These calculated values have been blurred a little, so none is exact

| formula | case | functional | remark | -1/-2 charge-state transition energy above the VBM [eV] |
|---|---|---|---|---|
| sapphire (Al2O3) | Hf_Al-Zn_Al complex | approximate HSE06 | Hf_Al–Zn_Al(-2) is lower with its parts further apart | 7.27 |